Surrogate-model predictions (not calculations):

[ML-DFT (r2SCAN)] orthorhombic RhAg2Ga3 (space group Pmc2_1): absorption of a small sphere in water (700 to 1350 nm) = 4.22 μm²/μm³
[ML-DFT (r2SCAN)] hexagonal TiMgAg (space group P-62m): absorption of a small sphere in water (700 to 1350 nm) = 4.21 μm²/μm³
[ML-DFT (r2SCAN)] tetragonal IrPd3Co2 (space group P4/mmm): absorption of a small sphere in water (700 to 1350 nm) = 2.79 μm²/μm³
[ML-DFT (r2SCAN)] trigonal NiPW (space group P-3m1): absorption of a small sphere in water (700 to 1350 nm) = 4.55 μm²/μm³
[ML-DFT (r2SCAN)] orthorhombic Ca9CeZnNi6AgSn (space group Pmmm): absorption of a small sphere in water (700 to 1350 nm) = 6.22 μm²/μm³
[ML-DFT (r2SCAN)] SrHfCa2 (space group Fm-3m): absorption of a small sphere in water (700 to 1350 nm) = 6.73 μm²/μm³
[ML-DFT (r2SCAN)] URu2Ge2 (space group I4/mmm): absorption of a small sphere in water (700 to 1350 nm) = 5.72 μm²/μm³
[ML-DFT (r2SCAN)] SrPdIn2Zn (space group I-4m2): absorption of a small sphere in water (700 to 1350 nm) = 5.56 μm²/μm³
[ML-DFT (r2SCAN)] orthorhombic HfZrGa6Cu4 (space group Cmmm): absorption of a small sphere in water (700 to 1350 nm) = 4.32 μm²/μm³
[ML-DFT (r2SCAN)] Mg5Ge2Al (space group P63/mmc): absorption of a small sphere in water (700 to 1350 nm) = 3.50 μm²/μm³
[ML-DFT (r2SCAN)] cubic CaScMg2 (space group Fm-3m): absorption of a small sphere in water (700 to 1350 nm) = 8.16 μm²/μm³
[ML-DFT (r2SCAN)] ScZrGe (space group P321): absorption of a small sphere in water (700 to 1350 nm) = 5.23 μm²/μm³
[ML-DFT (r2SCAN)] orthorhombic BaAuGe4 (space group Cmcm): absorption of a small sphere in water (700 to 1350 nm) = 3.76 μm²/μm³
[ML-DFT (r2SCAN)] hexagonal ZrCoGa (space group P-62m): absorption of a small sphere in water (700 to 1350 nm) = 3.77 μm²/μm³
[ML-DFT (r2SCAN)] tetragonal SrNdAg2As4Pt2 (space group I4/mmm): absorption of a small sphere in water (700 to 1350 nm) = 7.28 μm²/μm³
[ML-DFT (r2SCAN)] tetragonal Sr2SiIn3Fe4 (space group P-4m2): absorption of a small sphere in water (700 to 1350 nm) = 5.87 μm²/μm³